Estimated by a model fitted to DFT

P41212 Ti5Si4(101) on Fm-3m TiC(100) by ML-estimated r2SCAN+rVV10 => work of separation 2.9 J/m²
BaTiO3(010) (Amm2) deposited on AlF3(10-14) (R-3c) by ML-estimated r2SCAN+rVV10 => work of separation 1.5 J/m²